Output of a DFT surrogate for materials that may not exist

When cubic Li2PtSb (space group F-43m) is calculated with ML-DFT-r2SCAN, the bulk modulus is 85 GPa.
We ran ML-DFT-r2SCAN on tetragonal Y3Co2Ge (space group P4/mmm) and found that its bulk modulus is 77 GPa.